All values below are estimates from a machine-learned model of what the named method would give, not calculations or measurements. Some random noise has been added.

The short answer is that the ML-estimated HSE06 neutral-state binding energy for Ru at an interstitial site and N on the O sublattice on neighbouring sites in Y2O3 (Ia-3) is 4.4 eV.
When a pair of adjacent defects in InGaAs2 comprising a vacancy on the In sublattice and a single Cl interstitial is treated with ML-estimated HSE06, the neutral-pair binding energy (positive when the pair is more stable than its separate neutral parts) is 1.6 eV.
Question: For one Sb atom in place of a host O atom and one Hf atom in place of a host Ti atom side by side in TiO2 (P42/mnm), what is the binding energy (cost of moving the two defects far apart, all species neutral) in ML-estimated HSE06? Answer: about 0.3 eV.
Our ML-estimated HSE06 estimate of the binding energy (cost of moving the two defects far apart, all species neutral) for a complex of interstitial Al and La on the Zn sublattice at nearest-neighbour separation in crystalline InGaZnO4, with Ga and Zn ordered in rows is about -0.44 eV.
For a pair of adjacent defects in zinc-blende ZnSe comprising interstitial Zr and Nb at a site normally held by Zn, we find the ML-estimated HSE06 binding energy (cost of moving the two defects far apart, all species neutral) to be 2.0 eV.
For a single Cu atom replacing Si immediately neighbouring substitutional Mg on the Si site in SiC (P63mc), the binding energy (separated minus paired, all defects neutral) expected from ML-estimated HSE06 is 0.21 eV.
